Formula & Theory & Remark & Result \\
\hline
largely disordered Zr$_3$Os on top of amorphous ZrO$_2$, with 2 O/nm² at the interface & ML-r²SCAN & a learned potential made the glass & work of separation W$_{sep}$ without relaxation 4.35 J/m² \\
a-Ga$_{17}$Ge$_{20}$Sb$_{31}$Se$_{32}$ (at.%) & ML-r²SCAN+D3 & a learned potential made the glass & formation energy per atom -0.17 eV atom⁻¹ \\